- RaCa3Cl8 in Pm-3m, Ca on Ra's site: ML-DD-RSH-CAM (remark: further charges may be stable) (+/0) CTL above the VBM 1.8 eV
- ML WS2 on a Nb2CS2 electrode: ML-r2SCAN+rVV10 with HSE06 band edges (remark: this method failed a lab check) Schottky barrier Φn 1.8 eV
- amorphous magnesium silicon oxynitride (Si/(Mg+Si) = 0.46, N/(N+O) = 0.24): ML-r²SCAN (remark: a learned potential made the glass) predicted band gap (tail states included) 3.3 eV
- monoclinic BiBO3 in C2/c: ML-r2SCAN+U bulk modulus K 101 GPa
- amorphous Si93Nb7 oxynitride with 55% N: ML-r2SCAN with HSE06's shift (remark: a learned potential made the glass; this method failed a lab check) predicted E_Tauc 3.6 eV
- B2O3 in Imm2, (010) surface: ML-r2SCAN+rVV10 surface energy 0.6 J/m2
- β-AlGaO3/β-Al1.5In0.5O3 heterostructure, pseudomorphic on β-Al0.5Ga1.5O3(010): an ML model of a dielectric-dependent hybrid + spin-orbit coupling (remark: this method failed a lab check) valence band offset Ev(β-AlGaO3) − Ev(β-Al1.5In0.5O3) 0.2 eV
- NH4CsI2 in I41/amd: ML-r2SCAN+rVV10 bulk modulus K 15 GPa
- Ca2TiO4 in Pbca, O vacancy, in the growth that favours it most: ML-r2SCAN with HSE06 band edges (remark: further charges may be stable) energy of defect formation with the Fermi level at the gap centre -2.5 eV
- Hf6C5 in Cm: ML-r²SCAN (remark: without LO-TO splitting) highest phonon wavenumber at q = 0 (without LO–TO splitting) 675 1/cm
- monoclinic intermetallic EuMg3Co (001) in P21/m: ML-RPBE RPBE adsorption energy of H -0.3 eV
- trigonal Ge15Si24Bi in P3m1: ML-r²SCAN formation energy from the elements 0.1 eV per atom
- monoclinic WVNaRb4O4F8 in Cm: ML-r2SCAN+rVV10 effective hole mass 15 m_0
- β-AlGaO3/β-AlIn0.25Ga0.75O3 heterostructure, pseudomorphic on β-Ga2O3(010): an ML model of a dielectric-dependent hybrid + spin-orbit coupling (remark: this method failed a lab check) valence band offset Ev(β-AlGaO3) − Ev(β-AlIn0.25Ga0.75O3) 0.1 eV
- monoclinic SrCsAsS4 in P21/m: ML-r2SCAN+rVV10 formation energy from the elements -1.2 eV per atom
- tetragonal sodium thallium palladium fluoride NaTlPdF6 in P42nm: ML-r²SCAN formation energy from the elements -2.0 eV per atom